Surrogate-model predictions

{"compound": "4H-SiC", "space_group": "P63mc", "system": "As on C's site next to a vacancy of C", "method": "estimated HSE06 hybrid DFT", "remark": "shallow levels aren't counted", "(+/0) CTL below the CBM [eV]": 1.04}
{"compound": "monoclinic HfO2", "space_group": "P21/c", "system": "B on Hf's site next to Fe on Hf's site", "method": "surrogate HSE06 hybrid DFT", "remark": "shallow levels aren't counted", "(2+/+) CTL above the VBM [eV]": 0.36}
{"compound": "baddeleyite (ZrO₂)", "system": "Li–O complex (Liᵢ–Oᵢ)", "method": "ML-predicted HSE06 hybrid DFT", "remark": "shallow levels aren't counted", "(2+/+) CTL above the VBM [eV]": 0.71}